Values estimated by a neural network (not simulated directly).

According to ML-r²SCAN+rVV10, the PdTeS bilayer (remark: this method failed a lab check) has a work of adhesion (W_ad) of 0.55 J/m^2. At the ML-r2SCAN meta-GGA level, amorphous Si₃₅.₅Sc₁.₅O₄₂.₉N₂₀.₂ (remark: a learned potential made the glass) shows a formation energy per atom (ΔE_f) of -2.2 eV per atom. At the ML-r2SCAN meta-GGA level, KFe(TeO3)2 (Pnma) shows an electron effective mass of 9 m_0. At the ML-HSE06 with spin–orbit coupling level, the GaAsSb (75% Sb)/InP interface, strained to In₀.₃₁₂₅Ga₀.₆₈₇₅P (001) (remark: this method failed a lab check) shows a band offset VBM(GaAs₀.₂₅Sb₀.₇₅) − VBM(InP) of 1.2 eV. At the ML-r2SCAN meta-GGA level, the (010) surface of ZnHfNb2O8 (C2/c) shows an ionization energy of 7.9 eV. According to ML-r2SCAN meta-GGA, Zn₄AuIn₅ (C2/m, #12) has a plasma energy of 6.9 eV. At the ML-r2SCAN meta-GGA level, UTaCsO₆ (Ima2, #46) shows an optical dielectric constant of 4.3. At the ML-r²SCAN+rVV10 level, Sr₄GeSe₂ (I4/mcm, #140) (300 K) shows an isotopically pure lattice thermal conductivity of 1.6 W/m·K. At the ML model of a learned potential level, amorphous Si₂₈.₈Y₆.₃O₆₀.₃N₄.₅ shows a mass density of 2.8 g/cm^3. According to ML-r2SCAN meta-GGA, Rh₆Mn₅Ge (Immm, #71) has an estimated E_g of 0.0 eV. According to ML-r2SCAN meta-GGA, ZrRu2 on c-BN(001) has an interface energy of 3.2 J/m^2. According to ML-r²SCAN with HSE06 band edges, a missing Te atom in Cd₉Mg₆Te₈Se₂S₅ (P1̄, #2) (in the growth regime where the defect forms most readily) (remark: further charges may be stable) has a formation energy (E_F = E_g/2) of 1.6 eV. At the ML-HSE06 hybrid DFT level, RuAl₇MgAg₇F₃₂ (P1, #1) shows an estimated E_g of 2.8 eV. According to ML-r²SCAN+rVV10 with HSE06 band edges, the LaLuO₃(100) [Pnma]/BeTe(100) [F4̄3m] heterojunction has a band offset VBM(LaLuO₃) − VBM(BeTe) of -3.2 eV. According to ML-HSE06 with spin–orbit coupling, In0.375Ga0.625As0.5625Sb0.4375/In0.5Ga0.5Sb on InP(001) (remark: this method failed a lab check) has a band offset VBM(In₀.₃₇₅Ga₀.₆₂₅As₀.₅₆₂₅Sb₀.₄₃₇₅) − VBM(In₀.₅Ga₀.₅Sb) of -0.5 eV. At the ML-HSE06 with spin–orbit coupling level, the InGaAs (31.25% In)/Al₀.₃₁₂₅Ga₀.₆₈₇₅As₀.₆₂₅P₀.₂₅Sb₀.₁₂₅ interface, strained to GaAs (001) (remark: this method failed a lab check) shows a band offset VBM(In₀.₃₁₂₅Ga₀.₆₈₇₅As) − VBM(Al₀.₃₁₂₅Ga₀.₆₈₇₅As₀.₆₂₅P₀.₂₅Sb₀.₁₂₅) of 0.2 eV.